Learned estimates of DFT results for real and hypothetical materials:

Compound; Functional; Remark; Result
Ba2PbO4 (110) (I4/mmm)/ZnO (0001)A (P6_3mc) interface; ML-r2SCAN+rVV10 with HSE06 band edges; -; E_v(Ba2PbO4) - E_v(ZnO) -0.01 eV
Lu2O3 (110) (Ia-3)/MgNb2O6 (100) (Pbcn) interface; ML-r2SCAN+rVV10 with HSE06 band edges; -; E_v(Lu2O3) - E_v(MgNb2O6) 1.09 eV
Ba2TiO4 (001) (P2_1/c)/TaON (100) (P2_1/c) interface; ML-r2SCAN+rVV10 with HSE06 band edges; -; E_v(Ba2TiO4) - E_v(TaON) 0.26 eV
MgB7 (001) (Imma)/Zr3GeO8 (001) (I-42m) interface; ML-r2SCAN+rVV10 with HSE06 band edges; -; E_v(MgB7) - E_v(Zr3GeO8) 3.11 eV
C2/m MgV2O6(10-1) on I23 Bi12GeO20(110); ML-r2SCAN+rVV10 with HSE06 band edges; -; E_v(MgV2O6) - E_v(Bi12GeO20) -1.37 eV
P42/mnm MgSb2O6(001) on F-43m InP(111)B, fit 2; ML-r2SCAN+rVV10 with HSE06 band edges; -; E_v(MgSb2O6) - E_v(InP) -2.01 eV
ScAlN2 (010) (Pmc2_1) [wurtzite (10-10)]/PbTe (100) (Fm-3m) interface; ML-r2SCAN+rVV10 with HSE06 band edges; -; E_v(ScAlN2) - E_v(PbTe) -1.20 eV
P-3m1 Cs2PtC2(11-20) on P21 Te2O5(001); ML-r2SCAN+rVV10 with HSE06 band edges; -; E_v(Cs2PtC2) - E_v(Te2O5) 2.90 eV
MoS2 (0001) (R3m)/Tl2PtCl6 (100) (Fm-3m) interface; ML-r2SCAN+rVV10 with HSE06 band edges; -; E_v(MoS2) - E_v(Tl2PtCl6) 1.20 eV
BaGeO3 (001) (P2_12_12_1)/Te (10-10) (P3_121) interface; ML-r2SCAN+rVV10 with HSE06 band edges; -; E_v(BaGeO3) - E_v(Te) -2.59 eV
ZnS (110) (F-43m)/Ge (111) (Fd-3m) interface; ML-r2SCAN+rVV10 with HSE06 band edges; -; E_v(ZnS) - E_v(Ge) -2.11 eV
CdGeAs2 (101) (I-42d)/Nd2O2Se (0001) (P-3m1) interface; ML-r2SCAN+rVV10 with HSE06 band edges; 4f levels left out; E_v(CdGeAs2) - E_v(Nd2O2Se) 0.68 eV